Estimated by a model fitted to DFT

1. InP, Si–Zr complex (Si_In–Zr_In): ML-estimated HSE06 binding energy of the complex (isolated defects minus complex) for neutral pair from neutral constituents -0.28 eV
2. AlN, S–Te complex (S_N–Te_N): ML-estimated HSE06 binding energy of the complex (isolated defects minus complex) for (S_N–Te_N)[0] formed from S_N[0] + Te_N[0] 0.51 eV
3. alpha-SnO (P4/nmm), W on Sn's site next to interstitial H: ML-predicted HSE06 binding energy of the complex (isolated defects minus complex) for (W_Sn–H_i)[+1] formed from W_Sn[0] + H_i[+1] 0.31 eV
4. C (Fd-3m), Ag on C's site next to interstitial C: estimated HSE06 binding energy of the complex (isolated defects minus complex) for (Ag_C–C_i)[+1] formed from Ag_C[0] + C_i[+1] 6.19 eV